All results below come from a machine-learned surrogate that estimates what the named method would give; none is a calculation or measurement. Some random noise has been added.

The value we adopt for the ML-estimated r2SCAN+rVV10 interfacial work of separation of W(110) deposited over an amount of N equivalent to 0.17 ML on B-ended aluminium diboride-type ScB2(11-21) (remark: this method has passed no lab check, and failed one on pairs that react) is 4.4 J/m².
For reference, the ML-estimated r2SCAN+rVV10 work of separation (relaxed separated slabs minus the joined interface, per unit area, with the impurity on its preferred side) for RuAl(110) on NbB(111) (CrB structure) with 3.2e14 atoms/cm² of F where the two meet (remark: this method has passed no lab check, and failed one on pairs that react) is 2.53 J/m2.
ML-estimated r2SCAN predicts the relaxed work of separation for an overlayer of Pd(001) on Y2SiO5(-111) (X2 oxyorthosilicate structure) with B impurities at 5.3e14 cm⁻² at the buried interface (remark: not checked against measurements) to be 0.9 J/m2.
We report the ML-estimated r2SCAN interfacial work of separation for Ni(001)/CaF2(111) (fluorite structure) with 5.6e14 B atoms per square centimetre between film and substrate (remark: not checked against measurements) as 0.3 J/m².
For the relaxed separation work (lower of the values for leaving the impurity on the film or on the substrate) of a film of Ni(001) on Ga2O3(010) (β-gallia structure) with Cl at an areal density of 5.1 nm^-2 at the interface (remark: not checked against measurements), ML-estimated r2SCAN yields about 0.1 J/m².
